However they are worded, all statements below give machine-learned estimates of the named method's results, not calculations or measurements. Some random noise has been added.

The estimated HSE06 neutral binding energy (referenced to the two isolated neutral defects, positive if pairing is favoured) for one Na atom in place of a host Ce atom next to F at a site normally held by O in fluorite CeO2 is 3.4 eV.
We report the estimated r2SCAN minimum segregation energy (interface minus semiconductor interior, at the most favourable site) for the S-on-Si substitution at the buried interface of TaGe2-covered Si(001) (remark: an idealized interface) as -1.7 eV.
For reference, the estimated HSE06 incremental binding energy (separate cluster and interstitial minus the combined complex, all neutral) for an extra Pd atom between lattice sites added to the BV cluster in Si is 4.16 eV.
Our estimated HSE06 estimate of the pair binding energy for Ti at an interstitial site in the first coordination shell of the Te_As substitutional defect in zinc-blende BAs (remark: all defects neutral) is 0.5 eV.
For an interface between YPb2 and Si(111) containing the Cl interstitial (remark: an idealized interface), the estimated r2SCAN solute segregation energy (energy with the dopant at its preferred interface site less that with it in the semiconductor) is about -5.53 eV.
Based on estimated r2SCAN, the interfacial work of separation (both surfaces relaxed, impurity retained by the one that binds it more strongly) for an overlayer of In(101) on LiF(110) (rock salt structure) with H at 6.0 atoms per nm² at the buried interface (remark: not checked against measurements) is estimated at 0.28 J/m2.
Turning to a complex of Cu on the Si sublattice and W substituting for Hf at nearest-neighbour separation in hafnon, HfSiO4, the estimated HSE06 binding energy (energy released when two neutral defects form a neutral pair) amounts to 2.9 eV.
System: a vacancy with one Sb and two Sn on neighbouring lattice sites in Ge (Fd-3m); functional: estimated HSE06; cluster binding energy (isolated neutral vacancy and dopants minus the neutral cluster): about 2.7 eV.
The short answer is that the estimated r2SCAN+rVV10 interfacial work of separation for Sb(0001) deposited over a sheet density of 1.4e15 Mg atoms per cm² on TiO2(110) (rutile structure) (remark: this method failed a lab check: a work of adhesion's change between two substrates) is 1.3 J/m2.
What does estimated HSE06 give for the neutral binding energy (referenced to the two isolated neutral defects, positive if pairing is favoured) of interstitial N with Na substituting for Si as its nearest neighbour in hafnon, HfSiO4? 5.1 eV.
With exchange and correlation described by estimated r2SCAN, the relaxed work of separation (cost per unit area of detaching the film, with the impurity on the more favourable face) for a film of Pd(001) on rock salt-type TiN(001) with 1/3 ML of B at the interface (remark: not checked against measurements) is 1.5 J/m².
The entry for a single Pd interstitial next to Sb substituting for Si in Si (Fd-3m) (remark: all defects neutral) records the estimated HSE06 pairwise binding energy as 0.5 eV.
Estimated HSE06 | the complex formed when Ta at an interstitial site joins a complex of one vacancy and four Sb on adjoining lattice sites in silicon | incremental binding energy (separate cluster and interstitial minus the combined complex, all neutral) | about 1.5 eV
The estimated HSE06 prediction for the complex binding energy (sum of the two neutral formation energies minus that of the neutral pair) of interstitial Mn and Cr at a site normally held by Sn in adjacent positions in the rutile SnO2 lattice is 3.58 eV.
For Rh(111) bonded to monazite-type LaPO4(010) with a sheet density of 8.1e14 Mn atoms per cm² in between (remark: this method failed a lab check: a work of adhesion's change between two substrates), the work of separation (relaxed separated slabs minus the joined interface, per unit area, with the impurity on its preferred side) expected from estimated r2SCAN+rVV10 is about 0.86 J/m2.
